Machine-learning estimates, not calculations

zinc-blende GaP (F-43m), S on P's site next to interstitial Na | ML-estimated HSE | Eb (energy cost of separating the pair) for (S_P–Naᵢ)⁺² from S_P⁺¹ + Naᵢ⁺¹: -0.45 eV
monoclinic HfO₂, nearest-neighbor Hfᵢ–Cd_Hf pair | ML-HSE | Eb (energy cost of separating the pair) for neutral pair from neutral constituents: 8.9 eV
Si, nearest-neighbor Clᵢ–Bi_Si pair | estimated HSE | Eb (energy cost of separating the pair) for (Bi_Si–Clᵢ)⁰ from Bi_Si⁰ + Clᵢ⁰: 0.58 eV
bixbyite In₂O₃, nearest-neighbor Cᵢ–Hf_In pair | ML-HSE | Eb (energy cost of separating the pair) for neutral pair from neutral constituents: 0.31 eV
4H-SiC (P63mc), Ag on Si's site next to Zr on C's site | ML-estimated HSE | Eb (energy cost of separating the pair) for (Ag_Si–Zr_C)⁺³ from Ag_Si⁺¹ + Zr_C⁺²: 2.59 eV
wurtzite GaN (P63mc), Be on Ga's site next to interstitial Fe | surrogate HSE | Eb (energy cost of separating the pair) for (Be_Ga–Feᵢ)⁰ from Be_Ga⁻¹ + Feᵢ⁺¹: 1.23 eV
theta-Al₂O₃, nearest-neighbor Si_Al–Si_Al pair | ML-predicted HSE | Eb (energy cost of separating the pair) for (Si_Al–Si_Al)⁺² from Si_Al⁺¹ + Si_Al⁺¹: -0.5 eV
tetragonal SrTiO3 (I4/mcm), Na on Sr's site next to W on Ti's site | ML-estimated HSE | Eb (energy cost of separating the pair) for (Na_Sr–W_Ti)⁻¹ from Na_Sr⁻¹ + W_Ti⁰: -0.11 eV
InGaZnO₄ (P2/m), nearest-neighbor Y_Ga–La_In pair, an ordered alloy | ML-HSE | Eb (energy cost of separating the pair) for neutral pair from neutral constituents: 0.05 eV
BN (F-43m), Mg on B's site next to interstitial Na | surrogate HSE | Eb (energy cost of separating the pair) for (Mg_B–Naᵢ)⁰ from Mg_B⁻¹ + Naᵢ⁺¹: 1.3 eV
m-ZrO₂, nearest-neighbor Liᵢ–Te_O pair | ML-estimated HSE | Eb (energy cost of separating the pair) for (Te_O–Liᵢ)⁺⁷ from Te_O⁺⁶ + Liᵢ⁺¹: -0.58 eV
wurtzite ZnO (P63mc), Cu on Zn's site next to interstitial Co | ML-estimated HSE | Eb (energy cost of separating the pair) for (Cu_Zn–Coᵢ)⁰ from Cu_Zn⁰ + Coᵢ⁺¹ + e⁻: 1.12 eV